ML estimates for materials that may not exist (not simulated directly)

Q: What does ML-RPBE give for a (0 1 0)-oriented surface of orthorhombic In₂AgLa (space group No. 63)?
A: The adsorption energy of S by RPBE is -1.68 eV.

Task: estimate the ML-RPBE result for a (0 0 1)-oriented surface of orthorhombic Pt₃NiW₂ (space group No. 41).
Answer: adsorption energy of H by RPBE -0.40 eV

Q: What does ML-RPBE give for a (1 1 0)-oriented surface of cubic GaAs (space group No. 216)?
A: The adsorption energy of Cl by RPBE is -0.21 eV.

Task: estimate the ML-RPBE result for a (2 0 1)-oriented surface of orthorhombic Co₄Ni₃P₆Pd₃ (space group No. 65).
Answer: adsorption energy of S by RPBE -0.77 eV

Task: estimate the ML-RPBE result for the (001) surface of SrTiO3 (space group Pnma).
Answer: adsorption energy of Cl by RPBE 0.17 eV

Task: estimate the ML-RPBE result for the (10-1) surface of Pd4AlB (space group C2/m).
Answer: adsorption energy of H by RPBE -0.18 eV

Task: estimate the ML model of the study of adsorption in HSE06+D4 (starting from r²SCAN's structures) result for a (1 0 0)-oriented surface of monoclinic Rh₂HfSi₃ (space group No. 14).
Answer: adsorption energy of CO by HSE06+D4 -1.36 eV

Q: What does ML-RPBE give for a (1 1 2)-oriented surface of orthorhombic Zn₃Te (space group No. 63)?
A: The adsorption energy of O by RPBE is 0.25 eV.

Q: What does ML-RPBE give for a (101̄0)-oriented surface of trigonal K₂Te₆Ir₂O₁₉ (space group No. 164)?
A: The adsorption energy of CO by RPBE is -1.58 eV.

Q: What does ML-RPBE give for a (1 3 0)-oriented surface of orthorhombic MgInCo₃ (space group No. 63)?
A: The adsorption energy of N by RPBE is -0.46 eV.

Q: What does ML-RPBE give for a (1 0 0)-oriented surface of cubic CdMg₃O₄ (space group No. 215)?
A: The adsorption energy of OH by RPBE is 1.01 eV.

Q: What does ML-r²SCAN give for a (101̄0)-oriented surface of hexagonal Hf₆AlN₄ (space group No. 194)?
A: The adsorption energy of CO by r2SCAN is -2.53 eV.

Q: What does ML-RPBE give for a (0 0 1)-oriented surface of orthorhombic NiZr₂B₆ (space group No. 55)?
A: The adsorption energy of C by RPBE is 1.62 eV.

Q: What does ML-r²SCAN give for a (0 1 0)-oriented surface of orthorhombic Au₃Sr₃Ba (space group No. 63)?
A: The adsorption energy of S by r2SCAN is -2.82 eV.

Q: What does ML-RPBE give for the (0001) surface of Zr4Nb15Al6In2Fe9 (space group P-3m1)?
A: The adsorption energy of H by RPBE is -0.72 eV.

Q: What does ML-RPBE give for a (011̄2)-oriented surface of rhombohedral VTiO₃ (space group No. 148)?
A: The adsorption energy of O by RPBE is -0.64 eV.

Q: What does ML-r²SCAN give for a (0001)-oriented surface of rhombohedral CuNi₂Li₆N₃ (space group No. 148)?
A: The adsorption energy of H by r2SCAN is -0.33 eV.

Task: estimate the ML-RPBE result for a (1 0 0)-oriented surface of monoclinic SnTi₂Al₂SiO (space group No. 12).
Answer: adsorption energy of N by RPBE -0.67 eV

Task: estimate the ML-r²SCAN result for a (0 1 0)-oriented surface of orthorhombic MnCa₂P₂ (space group No. 72).
Answer: adsorption energy of C by r2SCAN 3.83 eV

Q: What does ML-RPBE give for a (1 1 1)-oriented surface of cubic WNiBa₂O₆ (space group No. 225)?
A: The adsorption energy of N by RPBE is 2.11 eV.

Q: What does an ML model of the study of adsorption in HSE06 (starting from r²SCAN's structures) give for the (10-1) surface of Hf2S3 (space group P21/m)?
A: The adsorption energy of N by HSE06 is -0.16 eV.

Q: What does ML-r²SCAN give for a (0 1 0)-oriented surface of monoclinic Au₄PdZr (space group No. 12)?
A: The adsorption energy of N by r2SCAN is 0.59 eV.

Q: What does ML-RPBE give for the (001) surface of Zn3C (space group Pnma)?
A: The adsorption energy of O by RPBE is 0.32 eV.

Task: estimate the ML-RPBE result for the (311) surface of SrCo2Ge2 (space group Fddd).
Answer: adsorption energy of H by RPBE -0.46 eV

Q: What does ML-r²SCAN give for a (1 0 2)-oriented surface of monoclinic AuPt₂RhBa₈ (space group No. 10)?
A: The adsorption energy of N by r2SCAN is -0.40 eV.

Q: What does ML-RPBE give for a (1 0 0)-oriented surface of orthorhombic CoDySi (space group No. 62)?
A: The adsorption energy of O by RPBE is -1.99 eV.

Q: What does ML-BEEF-vdW, on RPBE's structures give for the (110) surface of Ni2B (space group Pbcn)?
A: The adsorption energy of S by BEEF-vdW is -1.82 eV.

Task: estimate the ML model of the study of adsorption in HSE06 (starting from r²SCAN's structures) result for a (1 0 0)-oriented surface of cubic Zr₄NaS₈ (space group No. 216).
Answer: adsorption energy of H by HSE06 0.33 eV

Task: estimate the ML model of the study of adsorption in HSE06+D4 (starting from r²SCAN+rVV10's structures) result for a (1 1 0)-oriented surface of tetragonal AlAgSe₂ (space group No. 122).
Answer: adsorption energy of O by HSE06+D4 1.01 eV

Task: estimate the ML model of the study of adsorption in HSE06+D4 (starting from r²SCAN+rVV10's structures) result for a (1 0 0)-oriented surface of tetragonal AlBe₂LiSe₄ (space group No. 82).
Answer: adsorption energy of O by HSE06+D4 0.15 eV

Task: estimate the ML-RPBE result for a (0 0 1)-oriented surface of tetragonal AlInRh₂ (space group No. 123).
Answer: adsorption energy of H by RPBE -0.17 eV

Task: estimate the ML-RPBE result for the (0001) surface of Ta3CrB8 (space group P6/mmm).
Answer: adsorption energy of O by RPBE -0.86 eV